Approximate values: calculated results with some random noise added.

Density functional theory with approximate HSE06 puts the metastable (-2/-3) CTL below the CBM for Sc on Ti's site next to a vacancy of Sr in tetragonal SrTiO3 (I4/mcm) (remark: sensitive to the host's soft mode; the perfect host can distort, which the reference lacks) at 2.7 eV.
Within approximate HSE06, the metastable (0/-1) CTL below the CBM for a Va_O-Va_O pair in ferroelectric orthorhombic hafnia comes to about 1.28 eV.
Next is a Zr_Si-Mg_Si pair in low quartz (silicon dioxide) (remark: Mg_Si–Zr_Si(0) has rearranged away from the named sites; the host may rearrange around Mg_Si–Zr_Si(0)), where approximate HSE06 puts the metastable (0/-1) CTL below the CBM at about 4.8 eV.
For a system consisting of Sr on Hf's site next to interstitial Cu in monoclinic HfO2 (P21/c) (remark: the host may rearrange around Sr_Hf–Cu_i(-3)), the approximate HSE06 metastable (-2/-3) CTL below the CBM is about 0.9 eV.
This section concerns an O_i-Y_La pair in hexagonal lanthana, whose metastable (+2/+1) CTL below the CBM in approximate HSE06 is about 4.0 eV.
Method: approximate HSE06; property: metastable (+3/+2) CTL below the CBM; structure: a H_i-N_O pair in bixbyite indium(III) oxide; value: about 1.87 eV.
